Approximate values from a learned model for real and hypothetical materials (not calculations):

We ran ML-r²SCAN shifted to the HSE06 gap on VLaO4 (space group I-4) and found that its onset of direct absorption at 1 per μm is 5.05 eV.
We ran ML-r²SCAN+U shifted to the HSE06 gap on GaCr(LaO3)2 (space group R-3) and found that its onset of direct absorption at 1 per μm is 5.02 eV.
When K<sub>4</sub>Rb<sub>4</sub>I<sub>6</sub>BrCl (space group Cm) is calculated with ML-r²SCAN+rVV10 shifted to the HSE06 gap, the onset of direct absorption at 1 per μm is 4.99 eV.
When Zr6Sc6Zn2Ga4O29 (space group C2/m) is calculated with ML-r²SCAN shifted to the HSE06 gap, the onset of direct absorption at 1 per μm is 5.32 eV.
We ran ML-r²SCAN+rVV10 shifted to the HSE06 gap on LaHfSbO<sub>5</sub> (space group P2<sub>1</sub>/c) and found that its onset of direct absorption at 1 per μm is 4.18 eV.
When Bi3B4Br5 (space group R3) is calculated with ML-r²SCAN+rVV10 shifted to the HSE06 gap, the onset of direct absorption at 1 per μm is 2.15 eV.
We ran ML-r²SCAN shifted to the HSE06 gap on K<sub>3</sub>V<sub>5</sub>O<sub>14</sub> (space group P31m) and found that its onset of direct absorption at 1 per μm is 3.51 eV.
We ran ML-r²SCAN+rVV10 shifted to the HSE06 gap on KLuMnSe<sub>3</sub> (space group Cmcm) and found that its onset of direct absorption at 1 per μm is 3.12 eV.